This document contains no calculations or measurements, only machine-learned estimates of what each named method would give. Some random noise has been added.

If ML-predicted HSE06 is used for a vacancy whose nearest neighbours include two Te and two Al in germanium (remark: all defects neutral), the resulting total cluster binding energy is 5.5 eV.
The E_bind (neutral pair from neutral constituents, energy released on pairing) that ML-predicted HSE06 assigns to an Au–Ni defect pair (Au_Ge–Ni_Ge) in diamond-cubic Ge (Fd3̄m) is about 0.1 eV.
The ML-predicted HSE06 result for the complex binding energy for neutral pair from neutral constituents (> 0 is attractive) of the (P$_{\mathrm{Ge}}$–La$_{\mathrm{Ge}}$) defect complex in diamond-cubic Ge is 2.0 eV.
The ML-predicted HSE06 result for the cluster binding energy (isolated neutral vacancy and dopants minus the neutral cluster) of a vacancy decorated with one Mg and three P on adjacent substitutional sites in diamond cubic Si (No. 227) is 7.5 eV.
We report the ML-predicted HSE06 binding energy (positive if they attract) (between neutral defects) for a Fe interstitial defect neighboring a Zn-on-Ge substitution in zinc-blende Si₀.₅Ge₀.₅ (ordered alloy structure) as 1.3 eV.
Going by ML-predicted HSE06, the Eb for neutral pair from neutral constituents (energy released on pairing) for P on Si's site next to Re on Si's site in zinc-blende SiGe (F-43m, an ordered alloy) should be 1.4 eV.
The ML-predicted HSE06 prediction for the binding energy E<sub>b</sub> (neutral pair from neutral constituents, energy cost of separating the pair) of the F<sub>i</sub>–Be<sub>Si</sub> pair in zinc-blende Si<sub>0.5</sub>Ge<sub>0.5</sub> (ordered mixed crystal) is about 1.58 eV.
System: the cobalt-vacancy pair (Co_Ge–Va_Si) in zinc-blende Si0.5Ge0.5 (atomically ordered alloy); functional: ML-predicted HSE06; pairing energy for neutral defects (positive if bound): 1.1 eV.
The E_bind (neutral defects, positive if bound) that ML-predicted HSE06 assigns to a Co–Sc defect pair (Coᵢ–Sc_Si) in zinc-blende SiGe (F4̄3m, alloy with ordered site occupancy) is 0.93 eV.
When the Pt–Ge complex (Pt_i–Ge_Si) in diamond cubic Si (Fd-3m) is treated with ML-predicted HSE06, the pairing energy (isolated defects minus complex) for neutral defects is about -0.1 eV.
For a nitrogen–zinc defect pair (N_Si–Zn_i) in zinc-blende SiGe (ordered mixed crystal), ML-predicted HSE06 gives the binding energy Eb for neutral defects (positive means attraction) as about 2.8 eV.
